Approximate values: calculated results with some random noise added.

According to approximate r2SCAN+rVV10 with HSE06 band edges, the conduction band offset ΔEc (positive if lower in SiH) for a bilayer with PbO on top of SiH equals 0.89 eV.
For the pair binding energy (neutral pair from neutral constituents, positive if bound) of O on Se's site next to Ta on W's site in 2H-WSe2 (P63/mmc), approximate hybrid DFT (HSE06) yields about 0.49 eV.
Approximate DFT (r2SCAN) energy required to form a vacancy for the chromium–vacancy pair moving on the rhodium sublattice in metallic rhodium (Rh): 1.16 eV.
Based on approximate HSE06 + SOC, the dopant segregation energy referenced to the bulk for the Sn-doped a-Mo0.33Si0.67/Si contact (sample 3, dopant on Si site 1 in plane 3, with 4 Si neighbors) is estimated at 0.1 eV.
The approximate hybrid DFT (HSE06) number for the metastable donor ionization energy (+/0) of the complex formed by substitutional titanium on the aluminum site and substitutional carbon on the aluminum site (Ti_Al–C_Al) in corundum (aluminium oxide) (remark: C_Al–Ti_Al(0) has rearranged away from the named sites) is 4.14 eV.
The approximate r2SCAN+rVV10 with HSE06 band edges data give the valence band offset ΔEv (positive if lower in ZrSeS) for a bilayer with ZrSeS on top of Sb2Te3 (remark: this method failed a lab check: barrier for holes) as about 0.87 eV.
Question: For the gold–vacancy pair moving on the niobium sublattice in niobium metal (Nb), what is the diffusion activation energy in approximate DFT (r2SCAN)? Answer: 3.93 eV.
For a system consisting of the complex formed by the fluorine interstitial and substitutional carbon on the gallium site (F_i–C_Ga) in gallium(III) nitride (GaN) (remark: C_Ga–F_i can rearrange into a lower defect; F_i can rearrange into a lower defect), the approximate hybrid DFT (HSE06) pair binding energy (neutral pair from neutral constituents, positive if bound) is about 3.9 eV.
Based on approximate DFT (r2SCAN), the (2+/0) CTL above the VBM for the complex formed by the hydrogen interstitial and substitutional germanium on the aluminum site (H_i–Ge_Al) in aluminium nitride (AlN) is estimated at 2.25 eV.
Using approximate r2SCAN+rVV10 with HSE06 band edges, we find that the conduction band offset ΔEc (positive if lower in SrH2) for SrGeO3 (11-1) (C2/c)/SrH2 (100) (Pnma) is about -1.9 eV.
Property: metastable acceptor ionization energy (0/-); system: N on O's site next to P on Si's site in HfSiO4 (I41/amd); approximate hybrid DFT (HSE06) value: 7.45 eV.
If you need the upper bound on the 3D migration barrier for Ta migration by the interstitial mechanism in HfSiO4 (I41/amd, zircon-type, charge +2, unpaired electrons: 1), approximate DFT (r2SCAN) gives about 2.24 eV.
Result for In0.25Al0.5625Ga0.1875Sb/In0.75Ga0.25As0.4375Sb0.5625 on InP0.5Sb0.5(110), approximate HSE06 + SOC level, conduction band offset ΔEc (positive if lower in In0.25Al0.5625Ga0.1875Sb): -1.02 eV.
We report the approximate r2SCAN+rVV10 work per unit area to rigidly separate the interface for ML Sb2Te3 contacted by Mg (0001) as about 0.05 J/m2.
Checked the approximate r2SCAN+rVV10 with HSE06 band edges valence band offset ΔEv (positive if lower in YNiSb) for B4C (010) (Cm)/YNiSb (110) (F-43m) and got about -1.24 eV.
